Within ML-r²SCAN+rVV10 with HSE06 band edges, the TmTl (100)/InP (110) contact (remark: this method failed a lab check; 4f levels left out) is found to have an electron Schottky barrier of 0.3 eV.
PbVO3(001) surface in P21/m (from the bulk band edges) was studied in ML-DFT-HSE06, where its ionization energy equals 5.2 eV.
Within ML-r²SCAN+rVV10, Mg7Ga2Te3S7 in Pna21 (remark: without LO-TO splitting) is found to have a highest optical phonon frequency at Γ of 406 1/cm.
the a-Al2O3/IrNb interface, with 2 O/nm² at the interface was studied in ML-DFT-r2SCAN (remark: a learned potential made the glass), where its unrelaxed work of separation equals 2.9 J/m^2.
Within ML-r²SCAN+rVV10, tetragonal BaTiO3 (110) on a Sr3As14 (010) (P21/c) substrate (remark: this method failed a lab check) is found to have a W_sep of 0.8 J/m^2.
Sr23Hf4SnO32 in Cmmm was studied in ML-DFT-r2SCAN, where its high-frequency dielectric constant equals 3.6.
Within ML-r²SCAN+rVV10, BaEr4GaCuS9 in P3m1 (remark: 4f levels left out) is found to have a predicted band gap E_g of 1.1 eV.
Within ML-r²SCAN with HSE06's shift, amorphous Te55Mg35Zr10 oxynitride with 15% N (remark: a learned potential made the glass; this method failed a lab check) is found to have a predicted Tauc optical gap of 3.5 eV.
Within ML-DFT-r2SCAN, Ga4As2O9 in Pbam is found to have a static dielectric constant ε_0 of 11.
Within ML-DFT-r2SCAN, CsNiO2(11-1) surface in C2/c is found to have an ionization energy of 3.3 eV.
K2Ag2HfSe4(100) surface in C2/m was studied in ML-DFT-r2SCAN, where its surface energy γ equals 0.3 J/m^2.
Ga2SiTe5 in C2/m was studied in ML-r²SCAN+rVV10, where its electron band mass equals 0.4 m_0.
Within ML-DFT-r2SCAN, RbV3O6(TeO3)2 in P63 is found to have a bulk modulus B_0 of 41 GPa.
V(Nd) migration in NdAsSe3 in P2/m (ion charge: 3, path: the easiest) was studied in ML-HSE06 on a learned potential's paths, where its E_m equals 1.3 eV.
Within ML-r²SCAN+U, HoPuCu2O6 in P21212 is found to have a bulk modulus B_0 of 149 GPa.
1L ZrS3 on an Au (110) electrode was studied in ML-r²SCAN+rVV10, where its unrelaxed work of separation W_sep equals 0.7 J/m^2.
Ni2RuGe in F-43m was studied in ML-DFT-HSE06, where its predicted band gap E_g equals 0.0 eV.
Within ML-DFT-HSE06, K2B4O5(OLi)4 in P2/c is found to have a predicted band gap E_g of 6.4 eV.
Within ML-r²SCAN+rVV10, Ra2O(OH)2 in C2/c is found to have an electron band mass of 0.4 m_0.
Within ML-r²SCAN+rVV10, Sr2Sn2Bi in Cmmm is found to have a predicted band gap E_g of 0.0 eV.
Within ML-DFT-r2SCAN, the a-Al2O3/Ir3Sc interface (remark: a learned potential made the glass) is found to have an unrelaxed work of separation of 2.7 J/m^2.
Within ML-r²SCAN+rVV10, BiSb7S12 in Fmmm is found to have a G-modulus of 18 GPa.
NiAl (110)/α-MoB-structured MoB (110) was studied in ML-r²SCAN+rVV10 (remark: this method failed a lab check), where its W_sep equals 3.4 J/m^2.
Within ML-r²SCAN with HSE06 band edges, an IrSn2 contact on GaAs (001) (remark: this method failed a lab check) is found to have an electron Schottky barrier of 0.8 eV.